Values estimated by a neural network for materials that may not exist

With ML-r2SCAN, we obtain for the (10-1) Cs<sub>3</sub>Y<sub>2</sub>NpTe<sub>6</sub> surface (C2/m) a VBM depth below vacuum of 3.82 eV.